Estimated by a model fitted to DFT

a copper (111) (Fm-3m)/barium aluminate (0001) (P6322) junction was studied in ML-r2SCAN+rVV10 (remark: this method failed a lab check: work of separation), where its ideal work of separation equals 1.21 J/m2. a RbTbSe2 (10-11) (R-3m)/CaCd2P2 (10-11) (P-3m1) junction was studied in ML-r2SCAN+rVV10, where its ideal work of separation equals 0.59 J/m2. a Mg3Nb6O11 (10-10) (P-3m1)/RuAl2 (111) (Fddd) junction was studied in ML-r2SCAN+rVV10, where its ideal work of separation equals 2.36 J/m2. the interface between lithium (110) and VSi-terminated A15-type trivanadium silicide (001) was studied in ML-r2SCAN+rVV10 (remark: this method has passed no lab check, and failed one on pairs that react), where its ideal work of separation equals 2.16 J/m2.